monoclinic GaP$_{4}$Br$_{2}$H$_{4}$Cl$_{3}$ (C2/c, No. 15) / ML-HSE06 hybrid DFT / birefringence: 0.13
SrVCuF7 (P1) / ML-r2SCAN meta-GGA / distance to the next conduction band of its spin: 1.1 eV
interface between RuAl(110) and TaN(10$\bar{1}$0) (tungsten carbide structure) / ML-r²SCAN+rVV10 (remark: this method failed a lab check) / work of adhesion (at most twice the metal's surface energy): 2.8 J/m²
hexagonal Sm$_{2}$OSeF$_{2}$ (P6$_{3}$/m, No. 176) / ML-r²SCANh / volume: 17 Å³/atom